Machine-learning estimates, not calculations

Calculations on Fm-3m LaMg3(111) on I4/mmm NbPd3(001) with surrogate r2SCAN+rVV10 yield an ideal work of separation (W_sep) of 2.98 J/m^2.

With surrogate r2SCAN+rVV10, we obtain for R32 Ni₃Se₂(101̄1) deposited on Pn3̄m Cu₂O(110) (remark: this method failed a lab check: work of separation) an ideal work of separation (W_sep) of 1.37 J/m^2.

Calculations on C2/m CoGe(110) deposited on Pna2₁ CdP₂(110) with surrogate r2SCAN+rVV10 (remark: this method failed a lab check: work of separation) yield an ideal work of separation (W_sep) of 1.61 J/m^2.

With surrogate r2SCAN+rVV10, we obtain for the Al₃Sc(111)–Ta₂Si(101) (CuAl2 structure) interface (remark: this method has passed no lab check, and failed one on pairs that react) a separation work of 3.16 J/m^2.

With surrogate r2SCAN+rVV10, we obtain for P3̄m1 Ni₂In₃(101̄0) deposited on R3̄m PdCoO₂(0001) an ideal work of separation (W_sep) of 3.72 J/m^2.

Calculations on I4/mmm Gd₂BiO₂(103) deposited on R3̄m AgScO₂(011̄2) with surrogate r2SCAN+rVV10 (remark: this method failed a lab check: work of separation) yield an ideal work of separation (W_sep) of 1.15 J/m^2.

With surrogate r2SCAN+rVV10, we obtain for P-3m1 Ta2C(0001) on Fm-3m LaMg3(110) an ideal work of separation (W_sep) of 3.06 J/m^2.

With surrogate r2SCAN+rVV10, we obtain for Imma BaAg₂(011) deposited on Cmcm TiSi₂(021) an ideal work of separation (W_sep) of 1.49 J/m^2.

With surrogate r2SCAN+rVV10, we obtain for P6̄m2 MoC(101̄0) deposited on P4₂/mnm TaO₂(110) an ideal work of separation (W_sep) of 2.5 J/m^2.

With surrogate r2SCAN+rVV10, we obtain for I4/mcm W₅Si₃(110) deposited on I4/mmm Ba₂PbO₄(112) (remark: this method failed a lab check: work of separation) an ideal work of separation (W_sep) of 3.16 J/m^2.

With surrogate r2SCAN+rVV10, we obtain for P6₃/mmc CrSb(101̄0) deposited on Pm3̄m KZnF₃(110) (remark: this method failed a lab check: work of separation) an ideal work of separation (W_sep) of 0.71 J/m^2.

With surrogate r2SCAN+rVV10, we obtain for P3̄1m BaSb₂O₆(101̄2) deposited on Cmcm InPO₄(011) an ideal work of separation (W_sep) of 1.57 J/m^2.